According to ML-r²SCAN, TaNi2 on Si(001), with segregated Sb has an interfacial energy of 0.44 J/m².
At the ML-r²SCAN level, LaSe on In2AsP(001) shows an interfacial energy of 0.13 J/m².
According to ML-r²SCAN, LaC2 on Si(001) has an interfacial energy of 0.17 J/m².
At the ML-r²SCAN level, Sc3Si5 on ZnO(0001) shows an interfacial energy of -4.64 J/m².
According to ML-r²SCAN, the BAs(110)–LaSe interface has an interfacial energy of 0.68 J/m².
According to ML-r²SCAN, the Si(111)–NbCo2Ga interface has an interfacial energy of 1.09 J/m².
According to ML-r²SCAN, the Cd2SeTe(001)–RhSi interface has an interfacial energy of 1.31 J/m².
According to ML-r²SCAN, the β-Ga2O3(100)–V2C interface has an interfacial energy of 0.39 J/m².
According to ML-r²SCAN, the SiGe(110)–MgAu interface has an interfacial energy of 0.87 J/m².
At the ML-r²SCAN level, the AlAs(001)–V3Si interface shows an interfacial energy of 1.13 J/m².
According to ML-r²SCAN, the AlN(0001)–V5Si3 interface has an interfacial energy of 2.97 J/m².
According to ML-r²SCAN, the GaN(10-10)–NiSi interface has an interfacial energy of 1.45 J/m².
According to ML-r²SCAN, the β-Ga2O3(100)–W5Si3 interface has an interfacial energy of 1.36 J/m².
According to ML-r²SCAN, the InP(100)–Au5Sn interface has an interfacial energy of 0.27 J/m².
According to ML-r²SCAN, the InP(110)–Mo interface has an interfacial energy of 0.96 J/m².
At the ML-r²SCAN level, the ZnTe(110)–YTe interface shows an interfacial energy of -0.40 J/m².
At the ML-r²SCAN level, the BeTe(001)–Mo3Ge interface shows an interfacial energy of 1.66 J/m².
At the ML-r²SCAN level, the CdS(000-1)–ZrC interface shows an interfacial energy of -0.67 J/m².
According to ML-r²SCAN, the AlGaN2(0001)–HfCo interface has an interfacial energy of 0.74 J/m².
According to ML-r²SCAN, the InAs(110)–YZn3 interface has an interfacial energy of -0.04 J/m².
According to ML-r²SCAN, W on InAs(110) has an interfacial energy of 1.85 J/m².
According to ML-r²SCAN, the β-Ga2O3(001)–TaRh3 interface has an interfacial energy of 1.82 J/m².
At the ML-r²SCAN level, the AlSb(001)–TiCu2Al interface shows an interfacial energy of 1.06 J/m².
At the ML-r²SCAN level, the InAlP2(110)–Ta interface shows an interfacial energy of -0.06 J/m².